Estimates for ideal, clean interfaces

V(110) on Mg-ended KMgF3(001) (cubic perovskite structure) by ML-predicted r2SCAN+rVV10 (remark: this method failed a lab check: a work of adhesion's change between two substrates) → work of separation W_sep 0.62 J/m2
Pm-3m AuZn(110) on P63/mmc InSe(0001) by ML-predicted r2SCAN+rVV10 (remark: this method failed a lab check: work of separation) → work of separation W_sep 0.41 J/m2
P-43m Cu3NbS4(100) on Pm-3m KMgH3(100) by ML-predicted r2SCAN+rVV10 → work of separation W_sep 0.7 J/m2
Pmn2_1 Te2SO7(010) on Pnma TaVO5(100) by ML-predicted r2SCAN+rVV10 → work of separation W_sep 0.12 J/m2